Estimates for ideal, clean interfaces

With ML-predicted r2SCAN+rVV10, we obtain for hexagonal SrPd<sub>5</sub>(10-10)/trigonal BeF<sub>2</sub>(10-10) (remark: this method failed a lab check: work of separation) a work of separation of 0.8 J/m2.
With ML-predicted r2SCAN+rVV10, we obtain for face-centered cubic Ni(111)/cubic InSb(100) (remark: this method failed a lab check: work of separation) a work of separation of 2.3 J/m2.
Calculations on cubic Rb<sub>2</sub>O(110)/cubic CuBr(110) with ML-predicted r2SCAN+rVV10 yield a work of separation of 0.6 J/m2.
Calculations on orthorhombic CoGe<sub>2</sub>(111)/L12 NbIr<sub>3</sub>(110) with ML-predicted r2SCAN+rVV10 yield a work of separation of 3.9 J/m2.
With ML-predicted r2SCAN+rVV10, we obtain for Pm-3m SrTl(100) on P-3m1 Ba3MgNb2O9(01-11) (remark: this method failed a lab check: work of separation) a work of separation of 2.4 J/m2.
Calculations on the aluminium diboride-type ScB<sub>2</sub>(10−11)/Zr(0001) interface with ML-predicted r2SCAN+rVV10 (remark: this method has passed no lab check, and failed one on pairs that react) yield a work of separation of 3.6 J/m2.
Calculations on tetragonal TmOI(001)/orthorhombic Sr<sub>2</sub>Sn(001) with ML-predicted r2SCAN+rVV10 yield a work of separation of 0.6 J/m2.
With ML-predicted r2SCAN+rVV10, we obtain for tetragonal Sn(110)/rock-salt MgO(100) (remark: this method failed a lab check: work of separation) a work of separation of 0.4 J/m2.
Calculations on P63/mmc Tm(10-10) on F-43m AlP(110) with ML-predicted r2SCAN+rVV10 (remark: this method failed a lab check: work of separation) yield a work of separation of 2.4 J/m2.
With ML-predicted r2SCAN+rVV10, we obtain for I4/mcm Hf2Si(211) on R-3m KHoS2(0001) (remark: this method failed a lab check: work of separation) a work of separation of 0.3 J/m2.
Calculations on tetragonal BaSe<sub>3</sub>(100)/rhombohedral Ca<sub>2</sub>PI(0001) with ML-predicted r2SCAN+rVV10 yield a work of separation of 0.7 J/m2.
With ML-predicted r2SCAN+rVV10, we obtain for Bi(0001) on GaPO4(01−12) (berlinite structure) (remark: this method failed a lab check: a work of adhesion's change between two substrates) a work of separation of 0.3 J/m2.
Calculations on cubic Li<sub>2</sub>S(110)/tetragonal Na<sub>2</sub>HgO<sub>2</sub>(110) with ML-predicted r2SCAN+rVV10 yield a work of separation of 0.6 J/m2.
Calculations on tetragonal Rb<sub>2</sub>HgO<sub>2</sub>(001)/cubic SrS(100) with ML-predicted r2SCAN+rVV10 yield a work of separation of 0.7 J/m2.
Calculations on hexagonal Co(10-11)/trigonal Mg<sub>3</sub>Nb<sub>6</sub>O<sub>11</sub>(0001) with ML-predicted r2SCAN+rVV10 (remark: this method failed a lab check: work of separation) yield a work of separation of 1.4 J/m2.
With ML-predicted r2SCAN+rVV10, we obtain for α-W(100)/cubic In<sub>2</sub>O<sub>3</sub>(100) (remark: this method failed a lab check: work of separation) a work of separation of 3.2 J/m2.
With ML-predicted r2SCAN+rVV10, we obtain for α-Ta(110)/marcasite-type OsSb<sub>2</sub>(110) (remark: this method failed a lab check: work of separation) a work of separation of 2.8 J/m2.
Calculations on kagome CoSn(0001)/fcc Cu(110) with ML-predicted r2SCAN+rVV10 yield a work of separation of 3 J/m2.
Calculations on hexagonal V<sub>2</sub>AlC(0001)/tetragonal Rb<sub>2</sub>HgO<sub>2</sub>(101) with ML-predicted r2SCAN+rVV10 (remark: this method failed a lab check: work of separation) yield a work of separation of 2.6 J/m2.
With ML-predicted r2SCAN+rVV10, we obtain for orthorhombic PdSi(101)/hexagonal PdTe(10-10) a work of separation of 1.2 J/m2.
Calculations on anti-ThCr2Si2-type Gd<sub>2</sub>BiO<sub>2</sub>(001)/cubic YZn(100) with ML-predicted r2SCAN+rVV10 yield a work of separation of 2.7 J/m2.
With ML-predicted r2SCAN+rVV10, we obtain for hexagonal MoSe<sub>2</sub>(0001)/cubic Ba<sub>2</sub>MgWO<sub>6</sub>(111) a work of separation of 0.4 J/m2.
With ML-predicted r2SCAN+rVV10, we obtain for cubic Ba<sub>2</sub>MgWO<sub>6</sub>(111)/spinel Mg<sub>2</sub>GeO<sub>4</sub>(111) a work of separation of 3 J/m2.
With ML-predicted r2SCAN+rVV10, we obtain for cubic ZrOS(110)/cubic ScAuSn(110) a work of separation of 1.4 J/m2.